formula & symmetry & case & functional & median free path (heat carriers) [nm] \\
\hline
Sc₆SO₁₂ & R3̄, rhombohedral & at 300 K & ML-DFT (r2SCAN) & 27.3 \\
Ba3Sr2O5 & P21 & at 300 K & ML-DFT (r2SCAN) & 9.5 \\